| formula | symmetry | method | stiffness coefficient c66 [GPa] |
|---|---|---|---|
| Ba3TeS2 | #9 | ML-r²SCAN+rVV10 | 19.3 |
| GaAu2V | #123 | ML-r2SCAN meta-GGA | 40.9 |
| SnSc3C4 | #71 | ML-r2SCAN meta-GGA | 112.6 |
| SnTaZr | #139 | ML-r2SCAN meta-GGA | 133.9 |
| PtFe6Mg3Ba3O14 | #121 | ML-r2SCAN meta-GGA | 56.6 |
| Al3NiCa3 | #12 | ML-r2SCAN meta-GGA | 27.7 |
| YNbTiO6 | #2 | ML-r2SCAN meta-GGA | 73.5 |
| Ba4Sc3Sn8Ir3Rh2 | Pbam | ML-r2SCAN meta-GGA | 38.5 |
| Na5C2N4 | #12 | ML-r²SCAN+rVV10 | 20.1 |
| Mo4NbS10 | #1 | ML-r²SCAN+rVV10 | 64.3 |
| MnPmB4 | #55 | ML-r2SCAN meta-GGA | 203.3 |
| Cd2ZnBaTe4 | I-42m | ML-r²SCAN+rVV10 | 18.7 |